Surrogate-model predictions

* P4/mmm CoPt(001) on P6/mmm ThNi2(10-11): ML-r²SCAN+rVV10 interfacial work of separation 4.1 J m-2
* oP10-CrB4(101)/cubic SrN2O6(100) interface: ML-r²SCAN+rVV10 (remark: this method failed a lab check: work of separation) interfacial work of separation 0.7 J m-2
* P6/mmm MgB2(10-11) on I4/mmm WSi2(101): ML-r²SCAN+rVV10 interfacial work of separation 4 J m-2
* MoSi2-type TaNi2(110)/cubic ZrO2(111) interface: ML-r²SCAN+rVV10 (remark: this method failed a lab check: work of separation) interfacial work of separation 1.7 J m-2
* chalcopyrite CaGeN2(001)/SiO2(001) [I-42d] interface: ML-r²SCAN+rVV10 interfacial work of separation 2.5 J m-2
* hexagonal MnSb(10-11)/hexagonal Ni3N(0001) interface: ML-r²SCAN+rVV10 interfacial work of separation 3 J m-2
* tetragonal Zr2Si(001)/hexagonal AuSn(10-11) interface: ML-r²SCAN+rVV10 interfacial work of separation 3.2 J m-2
* Fm-3m Cu(100) on Fm-3m Cs2TeBr6(111): ML-r²SCAN+rVV10 (remark: this method failed a lab check: work of separation) interfacial work of separation 0.8 J m-2